Machine-learning estimates, not calculations

## Pm-3n Nb3Pt(100) on P-6m2 NbN(10-12)
surrogate r2SCAN+rVV10 results
work of separation: 4.25 J/m2